crystal & symmetry & system & method & remark & result \\
\hline
Ba2Gd4FeCoS10(023) surface & C2/m, monoclinic & from the bulk band edges & ML-DFT (r2SCAN) & - & ionization potential 4.69 eV \\
Ni2In3/β-Ga2O3 (001) stack & - & - & ML-r²SCAN with HSE06 band edges & this method failed a lab check & electron barrier 0.96 eV \\